ML-DFT-r2SCAN gives rhombohedral KScO<sub>2</sub> (R-3m) (remark: without LO-TO splitting) a highest Γ-point phonon frequency of 547 cm⁻¹.

an ML model of a dielectric-dependent hybrid + spin-orbit coupling predicts that β-In0.25Ga1.75O3/β-Al1.25Ga0.75O3 on β-AlIn0.25Ga0.75O3(001) (remark: this method failed a lab check) has a CBM of β-Al<sub>1.25</sub>Ga<sub>0.75</sub>O<sub>3</sub> relative to β-In<sub>0.25</sub>Ga<sub>1.75</sub>O<sub>3</sub> of 1.31 eV.

ML-r²SCAN+rVV10 predicts that amorphous Ni43Zn37B20 oxide (remark: a learned potential made the glass) has a modulus of elasticity in tension of 85 GPa.

ML-r²SCAN with HSE06's shift predicts that a-Se-Si-Ge (33 at.% Si and 14 at.% Ge, balance Se) (remark: a learned potential made the glass; this method failed a lab check) has an estimated Tauc band gap of 1.70 eV.